Please note that all values here are machine-learned estimates of the indicated method's results, not actual calculations or measurements. Some random noise has been added.

For the interface between Ni(001) and ilmenite-type MgTiO3(10-14) containing 1.2e15 N atoms per square centimetre (remark: this method failed a lab check: a work of adhesion's change between two substrates), ML-estimated r2SCAN+rVV10 gives the relaxed adhesion energy (work per area to split the interface, minimized over which surface keeps the impurity) as 0.7 J/m2.
The ML-estimated HSE06 value of the pair binding strength (energy by which the neutral pair lies below its separate neutral constituents) for a pair of adjacent defects in Si (Fd-3m) comprising Na at a site normally held by Si and Bi at a site normally held by Si is 2.2 eV.
For a system consisting of YOF(0001) (rhombohedral oxyfluoride structure) coated with Pd(001), with an amount of C equivalent to 3/4 ML at the boundary (remark: not checked against measurements), the ML-estimated r2SCAN relaxed interfacial work of separation is 0.1 J/m².
The predicted relaxed separation work for In(101) on Ta-ended ε-Fe2N-type Ta2N(0001) with a sheet density of 7.5e14 H atoms per cm² between them (remark: not checked against measurements), using ML-estimated r2SCAN, is 1.8 J/m².
With the ML-estimated r2SCAN functional, the segregation energy for the Ti2Cu3/Si(001) interface with substitutional B on the Si site (remark: an idealized interface) works out to -1.89 eV.
The table lists the ML-estimated r2SCAN relaxed film-substrate work of separation for the Al(111)-on-B-ended TaB2(0001) (aluminium diboride structure) interface carrying 1.7e14 S atoms per square centimetre (remark: not checked against measurements) as 0.9 J/m2.
Turning to the Bi(0001)/Ti-ended aluminium diboride-type TiB2(0001) boundary decorated with S at a coverage of 1.71 ML (remark: not checked against measurements), the ML-estimated r2SCAN relaxed work of separation (impurity left on the energetically preferred surface) amounts to about 0.1 J/m2.
The ML-estimated HSE06 result for the pair dissociation energy (energy needed to split the neutral pair into isolated neutral defects) of the V_As defect immediately neighbouring one Ba atom in place of a host In atom in InGaAs2 is 1.7 eV.
What does ML-estimated r2SCAN+rVV10 give for the relaxed interfacial work of separation of Sn(100) bonded to KCl(001) (rock salt structure) with Zr at a coverage of 0.83 ML in between (remark: this method failed a lab check: a work of adhesion's change between two substrates)? about 0.4 J/m².
For the work of separation after relaxation for the Bi(0001)/LaScO3(010) (orthorhombic perovskite structure) boundary decorated with Cl at a coverage of 1.43 ML (remark: not checked against measurements), the ML-estimated r2SCAN value is 1.06 J/m2.
For the relaxed separation work (lower of the values for leaving the impurity on the film or on the substrate) for La(111) on Ti-ended aluminium diboride-type TiB2(0001) with 4.2e14 S atoms per square centimetre between them (remark: this method has passed no lab check, and failed one on pairs that react), the ML-estimated r2SCAN+rVV10 value is 2.4 J/m².
ML-estimated HSE06 predicts the neutral-pair binding energy (positive when the pair is more stable than its separate neutral parts) for a complex of one Mg atom in place of a host Si atom and the Ru_i defect at nearest-neighbour separation in silicon to be 2.24 eV.
The entry for Bi(0001)/Ti2N(101) (anti-rutile structure) with 2.6 atoms/nm² of H between film and substrate (remark: not checked against measurements) records the ML-estimated r2SCAN relaxed separation work (lower of the values for leaving the impurity on the film or on the substrate) as 1.28 J/m².
Modelling a pair of adjacent defects in SiGe, ordered as zinc blende (the real alloy is random) comprising a single P atom replacing Ge and Zr at an interstitial site with ML-estimated HSE06, one finds that the neutral-state binding energy is 0.68 eV.
The segregation energy (energy change on moving the dopant from inside the semiconductor to its most stable interface site) for In occupying one Si site placed at the amorphous Ga0.7La0.3O1.5-on-Si(001) interface (remark: an idealized interface; a learned potential made the glass), according to ML-estimated r2SCAN, is -0.2 eV.
[ML-estimated HSE06] The pair binding energy (energy of the isolated neutral defects minus that of the neutral pair) for the V_O defect and Sb on the O sublattice on neighbouring sites in rutile TiO2 is 1.3 eV.
For the neutral-pair binding energy of a complex of an interstitial Au atom and an extra W atom between lattice sites at nearest-neighbour separation in zircon, ZrSiO4, ML-estimated HSE06 yields about 2.9 eV.
For a system consisting of the C49-TiSi2 (C49)/SiGe(001) interface with P on a host lattice site (remark: an idealized interface), the ML-estimated r2SCAN best-site segregation energy (interface minus semiconductor interior) is -2.0 eV.
